Approximate values: calculated results with some random noise added.

Q: What is the approximate r2SCAN (VASP, relaxed) electron barrier height shift for arsenic replacing silicon at site 7, surrounded by 4 Ti, 2 Ge and 2 Si, in an amorphous Ti0.33(Si,Ge)0.67 film contacting Si0.5Ge0.5 (sample 4)? A: 0.02 eV.
In approximate r2SCAN (VASP, unrelaxed, cutoff ev: 420, datasets: semicore, spin orbit: False), the electron barrier height shift associated with In substituting for Ge in the amorphous Ti0.50(Si,Ge)0.50 contact film on Si0.5Ge0.5 (site 15 with 5 Ti, 2 Ge and 2 Si neighbors, wide sample 4) is about 0.16 eV.
Modelling S for Si in plane 2 (site 1, with 4 Si as neighbours) at a contact of amorphous Ti0.50Si0.50 on Si, sample 19 with approximate r2SCAN (Ansatz, on VASP's structure, k points: 4), one finds that the electron barrier height shift is -0.22 eV.
For sample 22 of the contact of amorphous Ti0.50(Si,Ge)0.50 on Si0.5Ge0.5 with Ge replaced by Sb at plane 5, site 3 (2 Ge and 2 Si neighbours), the electron barrier height shift at the approximate r2SCAN (VASP, relaxed, k points: 4, spin orbit: False) level of theory is about -0.73 eV.
For the gallium dopant replacing silicon at site 1 of plane 1, next to 1 Ti, 2 Ge and 2 Si atoms, at the interface between Si0.5Ge0.5 and amorphous Ti0.50(Si,Ge)0.50 (sample 9), approximate r2SCAN (VASP, relaxed) gives the electron barrier height shift as 0.13 eV.
At the approximate HSE06+SOC level, the electron barrier height shift for C_i in the film of the a-Ti0.50(Si,Ge)0.50/Si0.5Ge0.5 contact stack (site 3, neighbors Ti ×1 and Ge ×2, sample #4) is 0.0 eV.
This section concerns the As impurity with 1 titanium and 6 silicon neighbours in a cavity of the amorphous Ti0.50Si0.50 overlayer contacting the Si substrate (site 3 of wide sample 2), whose electron barrier height shift in approximate HSE06+SOC is -0.10 eV.
For a system consisting of antimony incorporated in the film on the silicon site surrounded by 1 nickel and 3 silicon atoms (site 1) in sample 3 of silicon contacted with amorphous Ni0.50Si0.50, the approximate r2SCAN (VASP, relaxed) electron barrier height shift is -0.1 eV.
